Surrogate-model predictions

zircon-type HfSiO4, Al replacing Si paired with Re replacing Si (AlSi–ReSi) | ML-predicted HSE06 | association energy (> 0 is attractive) for neutral defects: 4.03 eV
cubic GaP (F-43m), Ru diffusing interstitially, zinc-blende, charge state +1 | estimated r2SCAN | migration barrier: 0.87 eV
ferroelectric orthorhombic HfO2, Te replacing O paired with W replacing Hf (TeO–WHf) | ML-predicted HSE06 | association energy (> 0 is attractive) for neutral defects: 0.93 eV
4H-SiC (P63mc), vacancy of C next to interstitial Ni | estimated HSE06 | association energy (> 0 is attractive) for (V_C-Ni_i)^{-} formed from V_C^{-} + Ni_i^{0}: 2.63 eV
tetragonal SnO2 (P42/mnm), N diffusing interstitially, rutile, charge state +2 | ML-r2SCAN | migration barrier: 1.15 eV
cubic Y2O3 (Ia-3), Co diffusing interstitially, bixbyite, charge state 0 | surrogate r2SCAN | migration barrier: 0.8 eV
GaSb (F-43m), Pd migration by the interstitial mechanism, zinc-blende, charge 0 | ML-predicted r2SCAN | migration barrier: 0.32 eV
alpha-quartz GeO2, Na replacing Ge paired with the H interstitial (Na_Ge–H_i) | ML-predicted HSE06 | association energy (> 0 is attractive) for (Na_Ge-H_i)^{2+} formed from Na_Ge^{+} + H_i^{+}: 0.89 eV
Y3Al5O12 (Ia-3d), S migration by the interstitial mechanism, garnet, charge 0 | estimated r2SCAN | migration barrier: 0.85 eV
ZB GaAs, Al replacing Ga paired with Mn replacing Ga (AlGa–MnGa) | estimated HSE06 | association energy (> 0 is attractive) for (Al_Ga-Mn_Ga)^{0} formed from Al_Ga^{0} + Mn_Ga^{0}: 0.05 eV
alpha-quartz SiO2, Si monovacancy paired with the Fe interstitial (V_Si–Fe_i) | ML-HSE06 | association energy (> 0 is attractive) for (V_Si-Fe_i)^{2-} formed from V_Si^{2-} + Fe_i^{0}: 5.28 eV
bixbyite In2O3 (Ia-3), P on O's site next to interstitial Co | estimated HSE06 | association energy (> 0 is attractive) for neutral defects: 1.33 eV
ZrSiO4 (I41/amd), Ge on Zr's site next to Hf on Zr's site | ML-predicted HSE06 | association energy (> 0 is attractive) for (Ge_Zr-Hf_Zr)^{2-} formed from Ge_Zr^{2-} + Hf_Zr^{0}: 0.11 eV
bixbyite Sc2O3, Al replacing Sc paired with P replacing O (AlSc–PO) | ML-HSE06 | association energy (> 0 is attractive) for Fermi energy at the conduction band edge: 0.75 eV
β-Si3N4, P replacing Si paired with the vanadium interstitial | estimated HSE06 | association energy (> 0 is attractive) for (P_Si-vanadium_i)^{3+} formed from P_Si^{+} + vanadium_i^{2+}: -1.28 eV
wurtzite AlN (P63mc), Cd replacing Al paired with the C interstitial (Cd_Al–C_i) | ML-predicted HSE06 | association energy (> 0 is attractive) for (Cd_Al-C_i)^{+} formed from Cd_Al^{-} + C_i^{2+}: 1.72 eV
monoclinic ZrO2, In replacing Zr paired with the H interstitial (In_Zr–H_i) | ML-HSE06 | association energy (> 0 is attractive) for Fermi level at the host's own trapped hole's level: 0.01 eV
diamond cubic Si (Fd-3m), Ag on Si's site next to Sc on Si's site | estimated HSE06 (remark: shallow levels aren't counted) | (0/−) acceptor level below the conduction band: 0.35 eV
B1 MgO, Ba replacing Mg paired with N replacing O (BaMg–NO) | surrogate HSE06 (remark: shallow levels aren't counted) | (+/0) donor level above the valence band: 1.64 eV
β-Ga2O3 (C2/m), Fe replacing Ga paired with Fe replacing Ga (FeGa–FeGa) | ML-predicted HSE06 | association energy (> 0 is attractive) for Fermi level at the host's own trapped hole's level: -0.28 eV
α-Al2O3, Cd replacing Al paired with the C interstitial (Cd_Al–C_i) | ML-HSE06 | association energy (> 0 is attractive) for neutral defects: 3.77 eV
cuprite Cu2O, C replacing O paired with S replacing O (CO–SO) | estimated HSE06 (remark: shallow levels aren't counted) | (0/−) acceptor level above the valence band: 1.15 eV
tetragonal SrTiO3 (I4/mcm), Ca replacing Sr paired with S replacing O (CaSr–SO) | ML-estimated HSE06 (remark: shallow levels aren't counted) | (7+/6+) transition level above the valence band: 0.32 eV
diamond-cubic Ge (Fd-3m), substitutional Al paired with substitutional In (AlGe–InGe) | ML-estimated HSE06 | association energy (> 0 is attractive) for (Al_Ge-In_Ge)^{2-} formed from Al_Ge^{-} + In_Ge^{-}: -0.64 eV
HfZrO4 (Pc), Y on Zr's site next to interstitial Li, an ordered alloy | ML-HSE06 | association energy (> 0 is attractive) for Fermi energy at mid-gap: 0.21 eV
ZnTe (F-43m), Si on Zn's site next to interstitial O | ML-estimated HSE06 | association energy (> 0 is attractive) for Fermi energy at mid-gap: 0.33 eV
zinc-blende BAs, N interstitial paired with the O interstitial (N_i–O_i) | ML-HSE06 (remark: shallow levels aren't counted) | (+/0) donor level above the valence band: 0.55 eV
wurtzite GaN, S replacing N paired with W replacing Ga (SN–WGa) | estimated HSE06 | association energy (> 0 is attractive) for (S_N-W_Ga)^{4+} formed from S_N^{+} + W_Ga^{3+}: -1.85 eV
cubic diamond (C), substitutional Sn paired with the Li interstitial (Sn_C–Li_i) | estimated HSE06 | association energy (> 0 is attractive) for (Sn_C-Li_i)^{+} formed from Sn_C^{0} + Li_i^{+}: 0.67 eV
fluorite CaF2, Cu interstitial paired with the vanadium interstitial | ML-HSE06 (remark: shallow levels aren't counted) | (4+/3+) transition level below the conduction band: 6.75 eV
monoclinic InGaZnO4 (P2/m), Fe replacing In paired with W replacing Zn (FeIn–WZn), atomically ordered alloy | surrogate HSE06 | association energy (> 0 is attractive) for Fermi energy at mid-gap: 0.24 eV
orthorhombic YF3 (Pnma), Re diffusing interstitially, orthorhombic, charge state +1 | ML-HSE06 | migration barrier: 1.61 eV